{"formula": "orthorhombic SnDyCuSe3", "sg": "Pnma", "xc": "ML-r2SCAN", "bulk modulus [GPa]": 46}
{"formula": "cubic Y4Ge3", "sg": "I-43d", "xc": "ML-r2SCAN", "bulk modulus [GPa]": 71}
{"formula": "cubic HfTa7O20", "sg": "Pa-3", "xc": "ML-r2SCAN", "bulk modulus [GPa]": 148}
{"formula": "NbNi4SnSb2O14", "sg": "Pca21", "xc": "ML-r2SCAN+U", "bulk modulus [GPa]": 181}
{"formula": "tetragonal Cu3GaTe4", "sg": "I-42m", "xc": "ML-r2SCAN+rVV10", "bulk modulus [GPa]": 63}
{"formula": "monoclinic C4O2P4", "sg": "P2_1/c", "xc": "ML-r2SCAN+rVV10", "bulk modulus [GPa]": 24}
{"formula": "orthorhombic Ni3Pd13", "sg": "Ibam", "xc": "ML-r2SCAN", "bulk modulus [GPa]": 181}
{"formula": "orthorhombic MoCuRh", "sg": "Pmmn", "xc": "ML-r2SCAN", "bulk modulus [GPa]": 241}
{"formula": "orthorhombic CrTcB", "sg": "Fddd", "xc": "ML-r2SCAN+rVV10", "bulk modulus [GPa]": 285}
{"formula": "rhombohedral Ni(OH)F", "sg": "R3m", "xc": "ML-r2SCAN+U", "bulk modulus [GPa]": 89}
{"formula": "CsLiTlBr3", "sg": "P21/m", "xc": "ML-r2SCAN+rVV10", "bulk modulus [GPa]": 15}
{"formula": "orthorhombic Y3ScTi4V12N16", "sg": "Cmcm", "xc": "ML-PBEsol", "bulk modulus [GPa]": 259}